| crystal | space group | theory | hole mass (along c) [m_e] |
|---|---|---|---|
| Ag2FeIn3B6F24 | C2/c, #15 | ML-r2SCAN+U | 9.9 |
| BeK6O4 | P-6m2, #187 | ML-r2SCAN meta-GGA | 9.0 |
| Co2VO5H | Pnnm, #58 | ML-r2SCAN+U | 5.2 |
| K2ZrSnTe4 | P2/c | ML-r2SCAN+rVV10 | 0.62 |
| K2Fe(SeO4)F3 | P-1 | ML-r2SCAN+U | 11.9 |
| KRbSiH | P3m1, #156 | ML-r2SCAN+rVV10 | 4.2 |
| TiSc2ZnS6 | I4, #79 | ML-r2SCAN meta-GGA | 0.64 |
| CoCeFr2O4 | I-4, #82 | ML-r2SCAN+U | 5.7 |
| PbHoCuTe3 | Pnma | ML-r2SCAN meta-GGA | 1.16 |
| Zn2CrMoO8 | R3 | ML-r2SCAN meta-GGA | 5.8 |
| NaAsS2 | R-3 | ML-r2SCAN meta-GGA | 3.2 |
| Mn2MgBa3O9 | C2, #5 | ML-r2SCAN+U | 6.0 |
| Sc2Mg2O5 | P-3, #147 | ML-r2SCAN meta-GGA | 2.02 |
| Mg2Ra2Sb2O | Pc, #7 | ML-r2SCAN+rVV10 | 2.49 |
| Cu2Ca5CsBr3Cl10 | P-3m1, #164 | ML-r2SCAN+rVV10 | 30 |
| Lu2PbS4 | Pnma, #62 | ML-r2SCAN meta-GGA | 1.11 |